Within ML-r2SCAN meta-GGA, the NbAl3–ZnTe(001) interface is found to have an interface energy of 1.3 J/m².
Within ML-r2SCAN meta-GGA, the HfPd3–GaN(0001) interface is found to have an interface energy of 1.7 J/m².
ScIn3 on O-terminated diamond(111) was studied in ML-r2SCAN meta-GGA, where its interface energy equals -4.9 J/m².
Within ML-r2SCAN meta-GGA, the YTe–GaN(10-10) interface is found to have an interface energy of 0.1 J/m².
the Pt3Zn–Si(110) interface, with segregated Pt was studied in ML-r2SCAN meta-GGA, where its interface energy equals -1.7 J/m².
the Ni2Si–GaN(0001) interface was studied in ML-r2SCAN meta-GGA, where its interface energy equals 2.0 J/m².
Within ML-r2SCAN meta-GGA, Nb3Te on Si(110) is found to have an interface energy of 0.3 J/m².
the LaC2–GaAs(001) interface was studied in ML-r2SCAN meta-GGA, where its interface energy equals -0.5 J/m².
the Sc5Sn3–Si(111) interface, with segregated As was studied in ML-r2SCAN meta-GGA, where its interface energy equals -0.1 J/m².
Within ML-r2SCAN meta-GGA, HfN on CdS(000-1) is found to have an interface energy of 0.2 J/m².
Within ML-r2SCAN meta-GGA, the YIr2–SiGe(001) interface is found to have an interface energy of 0.0 J/m².
Within ML-r2SCAN meta-GGA, the IrTe2–AlN(0001) interface is found to have an interface energy of 2.0 J/m².
Within ML-r2SCAN meta-GGA, VRh on AlGaSb2(110) is found to have an interface energy of 0.2 J/m².
the Pb–GaAs(001) interface was studied in ML-r2SCAN meta-GGA, where its interface energy equals 0.6 J/m².
the NbPd3–H-terminated diamond(001) interface was studied in ML-r2SCAN meta-GGA, where its interface energy equals 1.9 J/m².
the La3S4–AlGaN2(0001) interface was studied in ML-r2SCAN meta-GGA, where its interface energy equals 1.3 J/m².